Sr<sub>0.0335</sub>Ir<sub>0.6365</sub>Se<sub>2</sub> has a room-temperature ML-estimated direct gap of 0.67 eV.